Machine-learning estimates, not calculations

{"formula": "orthorhombic Bi2S3(100) on cubic ZnS(100)", "xc": "ML-predicted r2SCAN+rVV10", "work of separation [J/m²]": 0.42}
{"formula": "Im-3m Nb(110) on P-31m CdAs2O6(10-10)", "xc": "ML-predicted r2SCAN+rVV10", "remark": "this method failed a lab check: work of separation", "work of separation [J/m²]": 4.76}
{"formula": "SnSe(100) [Pnma] on rhombohedral RbErS2(0001)", "xc": "ML-predicted r2SCAN+rVV10", "work of separation [J/m²]": 0.24}
{"formula": "hexagonal Pd2Si(0001) on delafossite PtCoO2(01-12)", "xc": "ML-predicted r2SCAN+rVV10", "work of separation [J/m²]": 2.24}
{"formula": "cubic V3Ge(100) on cubic RuAl(100)", "xc": "ML-predicted r2SCAN+rVV10", "work of separation [J/m²]": 5.85}
{"formula": "trigonal Ti3O(0001) on rhombohedral CaCO3(0001)", "xc": "ML-predicted r2SCAN+rVV10", "remark": "this method failed a lab check: work of separation", "work of separation [J/m²]": 1.82}
{"formula": "Mo(110) on CoO-ended PtCoO2(01−11) (delafossite structure)", "xc": "ML-predicted r2SCAN+rVV10", "remark": "this method has passed no lab check, and failed one on pairs that react", "work of separation [J/m²]": 3.66}
{"formula": "cubic RhSi(100) on cubic GaN(100)", "xc": "ML-predicted r2SCAN+rVV10", "remark": "this method failed a lab check: work of separation", "work of separation [J/m²]": 4.02}
{"formula": "Cmmm Nb5B6(010) on Fm-3m LaTe(100)", "xc": "ML-predicted r2SCAN+rVV10", "work of separation [J/m²]": 2.33}
{"formula": "orthorhombic K2Se3(110) on wurtzite-stannite Cu2MgSiSe4(010)", "xc": "ML-predicted r2SCAN+rVV10", "work of separation [J/m²]": 0.44}
{"formula": "I-42d MgGeP2(101) on I4/mcm TlInSe2(211)", "xc": "ML-predicted r2SCAN+rVV10", "work of separation [J/m²]": 0.73}
{"formula": "tetragonal CrO2(100) on orthorhombic LaYO3(100)", "xc": "ML-predicted r2SCAN+rVV10", "remark": "this method failed a lab check: work of separation", "work of separation [J/m²]": 1.95}
{"formula": "1T-PdTe2(0001) on cubic YIr2(111)", "xc": "ML-predicted r2SCAN+rVV10", "work of separation [J/m²]": 2.4}
{"formula": "bcc Cs(100) on tetragonal Mo2B(001)", "xc": "ML-predicted r2SCAN+rVV10", "work of separation [J/m²]": 1.18}
{"formula": "cubic Laves phase YNi2(110) on tetragonal SrNb4O6(001)", "xc": "ML-predicted r2SCAN+rVV10", "work of separation [J/m²]": 2.09}
{"formula": "fluorite-type NiSi2(111) on pyrochlore Bi2Ru2O7(111)", "xc": "ML-predicted r2SCAN+rVV10", "work of separation [J/m²]": 3.5}
{"formula": "orthorhombic SiS2(010) on hexagonal Sr3GaN3(0001)", "xc": "ML-predicted r2SCAN+rVV10", "work of separation [J/m²]": 0.35}
{"formula": "hexagonal Pd2Si(11-21) on NaCl-type ThSe(100)", "xc": "ML-predicted r2SCAN+rVV10", "work of separation [J/m²]": 2.03}
{"formula": "cubic ScPt3(110) on hexagonal NbSi2(0001)", "xc": "ML-predicted r2SCAN+rVV10", "work of separation [J/m²]": 4.85}
{"formula": "tetragonal FePt(001) on cubic CoAl(110)", "xc": "ML-predicted r2SCAN+rVV10", "work of separation [J/m²]": 4.55}
{"formula": "Hf(0001) on Ta2Si(101) (CuAl2 structure)", "xc": "ML-predicted r2SCAN+rVV10", "remark": "this method has passed no lab check, and failed one on pairs that react", "work of separation [J/m²]": 4.18}
{"formula": "Fm-3m InTe(100) on R-3c AlF3(01-12)", "xc": "ML-predicted r2SCAN+rVV10", "remark": "this method failed a lab check: work of separation", "work of separation [J/m²]": 0.19}
{"formula": "orthorhombic Pd3S(111) on rhombohedral AgInO2(11-20)", "xc": "ML-predicted r2SCAN+rVV10", "remark": "this method failed a lab check: work of separation", "work of separation [J/m²]": 1.59}
{"formula": "tetragonal AuI(001) on chalcopyrite ZnSnSb2(100)", "xc": "ML-predicted r2SCAN+rVV10", "work of separation [J/m²]": 0.34}